Estimated by a model fitted to DFT

Task: estimate the estimated r2SCAN+rVV10 result for Cmcm CrB(010) on Im-3m K(100).
Answer: work per unit area to separate the interface into two free surfaces 1.21 J m-2

Task: estimate the estimated r2SCAN+rVV10 result for La2TiO5(001)/BeTe(110).
Answer: work per unit area to separate the interface into two free surfaces 1.76 J m-2

Q: What does estimated r2SCAN+rVV10 give for YAg(111)/Mo(100)?
A: The work per unit area to separate the interface into two free surfaces is 3.08 J m-2.

Q: What does estimated r2SCAN+rVV10 give for Pt2B(10-10)/Ni2Si(001)?
A: The work per unit area to separate the interface into two free surfaces is 3.46 J m-2.

Q: What does estimated r2SCAN+rVV10 give for R-3m RbSmSe2(10-11) on Fm-3m AgBr(100)?
A: The work per unit area to separate the interface into two free surfaces is 0.49 J m-2.

Q: What does estimated r2SCAN+rVV10 give for Cu(111)/CuAlS2(110) (remark: this method failed a lab check: work of separation)?
A: The work per unit area to separate the interface into two free surfaces is 1.24 J m-2.

Q: What does estimated r2SCAN+rVV10 give for TaRu(110)/P(010) (remark: this method failed a lab check: work of separation)?
A: The work per unit area to separate the interface into two free surfaces is 2.68 J m-2.

Q: What does estimated r2SCAN+rVV10 give for Ge2ON2(110)/InN(10-10)?
A: The work per unit area to separate the interface into two free surfaces is 2.01 J m-2.

Q: What does estimated r2SCAN+rVV10 give for Nb(110)/MgTe(11-20) (remark: this method failed a lab check: work of separation)?
A: The work per unit area to separate the interface into two free surfaces is 1.52 J m-2.

Q: What does estimated r2SCAN+rVV10 give for I4/m Nb4N5(001) on P63mc CdS(11-20) (remark: this method failed a lab check: work of separation)?
A: The work per unit area to separate the interface into two free surfaces is 1.06 J m-2.

Q: What does estimated r2SCAN+rVV10 give for BaSnO3(100)/Ag2BaGeS4(001)?
A: The work per unit area to separate the interface into two free surfaces is 0.65 J m-2.

Task: estimate the estimated r2SCAN+rVV10 result for LiTl(100)/HfN(100).
Answer: work per unit area to separate the interface into two free surfaces 1.31 J m-2

Q: What does estimated r2SCAN+rVV10 give for Pt(001) on TaSi2(0001) (C40 structure) (remark: this method has passed no lab check, and failed one on pairs that react)?
A: The reversible work per unit area to separate the interface into two free surfaces is 5.2 J m-2.

Q: What does estimated r2SCAN+rVV10 give for YB2(10-10)/tetragonal BaTiO3(210) (remark: this method failed a lab check: work of separation)?
A: The work per unit area to separate the interface into two free surfaces is 3.05 J m-2.

Q: What does estimated r2SCAN+rVV10 give for Ni(110)/Ni3Ge(111)?
A: The work per unit area to separate the interface into two free surfaces is 3.7 J m-2.

Q: What does estimated r2SCAN+rVV10 give for CdSiAs2(101)/GaAs(110)?
A: The work per unit area to separate the interface into two free surfaces is 0.7 J m-2.

Task: estimate the estimated r2SCAN+rVV10 result for ThRh3(100)/TaSb2(20-1).
Answer: work per unit area to separate the interface into two free surfaces 3.45 J m-2

Q: What does estimated r2SCAN+rVV10 give for VN(100)/Co2MnSi(111)?
A: The work per unit area to separate the interface into two free surfaces is 3.15 J m-2.

Task: estimate the estimated r2SCAN+rVV10 result for Al(111) on Mo5Si3(101) (W5Si3 structure) (remark: this method has passed no lab check, and failed one on pairs that react).
Answer: reversible work per unit area to separate the interface into two free surfaces 3.33 J m-2

Task: estimate the estimated r2SCAN+rVV10 result for PdCoO2(0001)/GaO2H(100) (remark: this method failed a lab check: work of separation).
Answer: work per unit area to separate the interface into two free surfaces 1.47 J m-2

Q: What does estimated r2SCAN+rVV10 give for Cu(110)/Cr3C2(001)?
A: The work per unit area to separate the interface into two free surfaces is 3.6 J m-2.

Q: What does estimated r2SCAN+rVV10 give for V3Sn(110)/Ni2Ge(100)?
A: The work per unit area to separate the interface into two free surfaces is 4.48 J m-2.

Q: What does estimated r2SCAN+rVV10 give for Cu6Sn5(001)/SrCeN2(10-14) (remark: this method failed a lab check: work of separation)?
A: The work per unit area to separate the interface into two free surfaces is 1.51 J m-2.

Q: What does estimated r2SCAN+rVV10 give for Cu(111)/Fe(111)?
A: The work per unit area to separate the interface into two free surfaces is 3.39 J m-2.